Machine-learning estimates, not calculations

According to surrogate r2SCAN+rVV10, Ti (0001)/B-type pentoxide-structured Nb<sub>2</sub>O<sub>5</sub> (111) (remark: this method failed a lab check: a work of adhesion's change between two substrates) has a work of separation of 3.82 J/m².

At the surrogate r2SCAN+rVV10 level, Fm-3m TiN(100) on Fm-3m SrF2(111) (remark: this method failed a lab check: work of separation) shows a work of separation of 0.53 J/m².

At the surrogate r2SCAN+rVV10 level, P6222 NbSi2(10-10) on Pm-3m NbRh3(110) shows a work of separation of 5.39 J/m².

At the surrogate r2SCAN+rVV10 level, a P4/mbm Hf<sub>3</sub>Si<sub>2</sub> (111)/P6<sub>3</sub>22 Ni<sub>3</sub>N (0001) stack shows a work of separation of 4.56 J/m².